Estimates from a network trained on simulations for real and hypothetical materials.

ML-r²SCAN run on tetragonal CaMnFeSi₂ (I4̄m2) finished: ρ(300 K) = 51 μΩ cm